| crystal | functional | density [g/cm³] |
|---|---|---|
| amorphous Sn0.51Si0.44Sc0.05O1.364N0.407 | an ML model of a learned potential | 4.09 |